Estimates from a network trained on simulations.

Calculations on In₅SiSe₄ in P4mm with ML-r²SCAN yield a Fermi velocity vF (rms) of 8.0 ×10⁵ m/s.

Calculations on InIr₆Sc₁₂ in Im3̄ with ML-r²SCAN yield a Fermi velocity vF (rms) of 1.71 ×10⁵ m/s.

With ML-r²SCAN, we obtain for Rh₃Ni₄Fe₃Ga₂ in I4/mmm a Fermi velocity vF (rms) of 3.98 ×10⁵ m/s.

Calculations on Ti5Rh2In4 in Pbam with ML-r²SCAN yield a Fermi velocity vF (rms) of 2.80 ×10⁵ m/s.

With ML-r²SCAN, we obtain for ScSe in P6₃/m a Fermi velocity vF (rms) of 2.60 ×10⁵ m/s.

Calculations on Ga₅Au₃Ca₂ in Cmc2₁ with ML-r²SCAN yield a Fermi velocity vF (rms) of 5.95 ×10⁵ m/s.

With ML-r²SCAN, we obtain for PdCuHf₄ in P31m a Fermi velocity vF (rms) of 3.44 ×10⁵ m/s.

Calculations on Pd₉BaAs₅ in P6₃/mmc with ML-r²SCAN yield a Fermi velocity vF (rms) of 2.94 ×10⁵ m/s.

Calculations on Zn₂Au₄TiGe in P4/mmm with ML-r²SCAN yield a Fermi velocity vF (rms) of 6.31 ×10⁵ m/s.

With ML-r²SCAN, we obtain for GaAu₅In₄ in P4/mmm a Fermi velocity vF (rms) of 12.7 ×10⁵ m/s.

Calculations on Mg₄Pd₄Li in I4/mmm with ML-r²SCAN yield a Fermi velocity vF (rms) of 8.7 ×10⁵ m/s.

Calculations on Ba2Sr34Ca3Ga7Ag7 in P1 with ML-r²SCAN yield a Fermi velocity vF (rms) of 1.95 ×10⁵ m/s.

Calculations on SnAg₂Sc in P6₃/mmc with ML-r²SCAN yield a Fermi velocity vF (rms) of 4.80 ×10⁵ m/s.

Calculations on AgCu₃Hf₂ in P4mm with ML-r²SCAN yield a Fermi velocity vF (rms) of 4.28 ×10⁵ m/s.

Calculations on Pt₂Ag₉Fe₁₇In₂₁ in C2 with ML-r²SCAN yield a Fermi velocity vF (rms) of 3.68 ×10⁵ m/s.

Calculations on Rh₃Nb₂Mg in P4/mmm with ML-r²SCAN yield a Fermi velocity vF (rms) of 4.70 ×10⁵ m/s.